Values estimated by a neural network for known or invented materials (not first-principles results)

ML-r2SCAN+U run on rubidium magnesium fluoride (Rb2Mg3F8) (C2/m, No. 12) finished: estimated energy band gap = 6.9 eV
an ML model of a dielectric-dependent hybrid with spin–orbit coupling run on PbTiO3/LaScO3 on SrTiO3(001) (remark: this method failed a lab check) finished: CBO (LaScO3 relative to PbTiO3) = 2.8 eV
ML-r2SCAN run on amorphous SiO2/HfO2 with an oxide layer of 50% In and 50% Sc (remark: a learned potential made the glass; this method failed a lab check; the HfO2 is largely crystalline) finished: threshold voltage shift = -0.12 V
ML-r2SCAN with HSE06 band edges run on AlGaSb2 (001) covered by YTe (remark: this method failed a lab check) finished: Schottky barrier to the conduction band = 0.5 eV
ML-r2SCAN run on lanthanum niobium nitride (La3Nb10N14) (Pm-3m, No. 221) finished: modulus of elasticity in shear = 142 GPa
ML-r2SCAN+rVV10 and PBEsol+U run on rubidium copper vanadium sulfide (RbCu2VS4) (Ama2, No. 40) finished: static dielectric constant κ = 9
ML-r2SCAN with HSE06's shift run on amorphous 73.6Ta2O5·15.1Nb2O5·11.3MgO (remark: a learned potential made the glass; this method failed a lab check) finished: estimated Tauc bandgap Eg = 4.5 eV
ML-r2SCAN+rVV10 with HSE06 band edges run on Ru (0001) on top of Sr2TiO4 (001) finished: Schottky barrier to the conduction band = 0.8 eV
ML-r2SCAN run on Ba2Al20H12C9O37 (P3m1) finished: optical dielectric constant = 2.9
ML-HSE06 on a learned potential's paths run on barium sulfide (Ba2S3) (R-3c, No. 167), Ba_i diffusion, ion charge: 3, path: the easiest finished: diffusion energy barrier = 0.5 eV
ML-r2SCAN run on Ge4Mo3As (P4/nmm, No. 129) finished: B0 = 178 GPa
ML-r2SCAN+rVV10 run on tetragonal Ir3Si (001) covered by tetragonal Ni3P (110) (remark: this method failed a lab check) finished: work of separation = 4.0 J m-2
ML-r2SCAN+rVV10, quasi-harmonic to first order run on TcY8Si7O28 (Cm, No. 8) finished: αV/3 at 300 K (r2SCAN) = 4 ppm/K
ML-r2SCAN run on BaSb/amorphous Al2O3 stack (remark: a learned potential made the glass; this method failed a lab check) finished: EWF = 3.4 eV
ML-r2SCAN run on lanthanum magnesium aluminum oxide (La2MgAl2O7) (P-42_1m, No. 113) finished: direction-averaged phonon thermal conductivity of the isotopically pure crystal at 300 K from the Boltzmann transport equation with r2SCAN = 4 W/m-K
ML-r2SCAN run on tantalum aluminum platinum oxide (Ta4Al4PtO18) (P6_3, No. 173), (11-20) surface plane finished: E_vac − E_VBM = 7.1 eV
ML-r2SCAN run on tin dioxide(11-1) surface (P2_1/c, No. 14) finished: E_vac − E_VBM = 7.5 eV
ML-r2SCAN run on intermetallic Ca2TiZn (Amm2, No. 38) finished: B0 = 35 GPa
ML-r2SCAN+rVV10 with HSE06 band edges run on Pd (001) on top of TeO2 (101) finished: Schottky barrier to the conduction band = 1.9 eV
an ML model of the study of adsorption in HSE06+D4 (starting from r2SCAN's structures) run on intermetallic HfTaCu4(10-12) surface (P6/mmm, No. 191) finished: adsorption energy of oxygen from HSE06 with the D4 dispersion correction = -2.3 eV
ML-r2SCAN run on copper iridium telluride (Cu3Ir3Te8) (R-3m, No. 166), (0001) surface plane finished: surface energy per unit area = 0.5 J m-2
ML-r2SCAN run on Zn2Ho3YLaO2 (I4/mmm, No. 139) finished: plasma frequency = 2.7 eV
ML-r2SCAN+rVV10 run on amorphous 55.8HfO2·42.6TiO2·1.5Lu2O3 (remark: a learned potential made the glass) finished: ΔE_form = -3.6 eV atom⁻¹
ML-PBEsol run on intermetallic SrCa3 (R-3m, No. 166) finished: modulus of elasticity in shear = 7 GPa
ML-HSE06 on a learned potential's paths run on ReMoCaKO8 (Imm2, No. 44), K_i diffusion, ion charge: 2, path: the easiest finished: diffusion energy barrier = 0.3 eV
ML-HSE06 with spin–orbit coupling run on AlAsP (68.75% P)–AlAsSb (43.75% Sb) heterointerface, (001) orientation, at the in-plane lattice constant of Ge (remark: this method failed a lab check) finished: VBO (AlAs0.3125P0.6875 relative to AlAs0.5625Sb0.4375) = -0.9 eV
ML-r2SCAN run on N-terminated diamond (100) covered by MoRh3 finished: interface energy per unit area = 3.9 J m-2
ML-r2SCAN with hybrid band edges run on amorphous Ti0.9Dy0.1O1.95/4H-SiC (remark: a learned potential made the glass; this method failed a lab check; 4f levels left out) finished: electron barrier height = -0.4 eV
ML-r2SCAN run on GeAl4C4 (R-3m, No. 166) finished: modulus of elasticity in shear = 120 GPa
ML-r2SCAN+rVV10 with HSE06 band edges run on tetragonal FeNi (001)/orthorhombic BaB2Se6 (001) (remark: this method failed a lab check) finished: Schottky barrier to the conduction band = 1.4 eV
ML-r2SCAN run on scandium carbide (Sc2C3) (I-43d, No. 220) finished: modulus of elasticity in shear = 86 GPa
ML-HSE06 with spin–orbit coupling run on AlAs0.3125Sb0.6875/Al0.0625Ga0.9375As0.4375Sb0.5625 on AlAs(001) (remark: this method failed a lab check) finished: CBO (Al0.0625Ga0.9375As0.4375Sb0.5625 relative to AlAs0.3125Sb0.6875) = 0.2 eV